Estimated by a model fitted to DFT

estimated HSE06 predicts that a pair made of a Se-for-Si substitution and a vanadium-for-C substitution in 4H-SiC has a binding energy E_b for Se_{Si}^{+1} + vanadium_{C}^{0} ⇌ (Se_{Si}-vanadium_{C})^{+1} (positive = bound) of 1.92 eV.
ML-estimated HSE06 gives a nearest-neighbor pair of a missing Ga atom and I replacing an O atom in monoclinic Ga2O3 (remark: shallow levels aren't counted) a 0/-2 ionization level above the VBM of 2.55 eV.
ML-estimated HSE06 predicts that a single K interstitial as a nearest neighbour of Ta substituting for Hf in Hf0.5Zr0.5O2 in hafnia's polar orthorhombic form, with Hf and Zr in alternate (001) planes (remark: shallow levels aren't counted) has a -2/-3 transition level relative to the CBM (downward) of 0.23 eV.
ML-estimated HSE06 predicts that the nearest-neighbour pair of Si on the Hf sublattice and substitutional P on the Hf site in polar orthorhombic HfO2 has a binding energy (positive if they attract) (between neutral defects) of 0.74 eV.
surrogate HSE06 gives the H interstitial next to one Sn atom in place of a host Zr atom in baddeleyite (ZrO2) a stabilization energy of the pair in Sn_Zr(-2) + H_i(-1) → Sn_Zr–H_i(-3) of -0.12 eV.
estimated r2SCAN predicts that Ni-site Hf with an adjacent Ni vacancy in fcc Ni has a migration barrier of 1.43 eV.
ML-estimated HSE06 predicts that a V_Ge vacancy next to a Co interstitial in diamond-cubic Ge (Fd-3m) has a pair binding energy at total charge -2 of 1.62 eV.
ML-predicted HSE06 predicts that the nearest-neighbour pair of the Ti-on-Ga substitution and Ti at a site normally held by Ga in wurtzite GaN has a binding energy (positive if they attract) (Ti_Ga(0) + Ti_Ga(+1) → Ti_Ga–Ti_Ga(+1)) of 0.23 eV.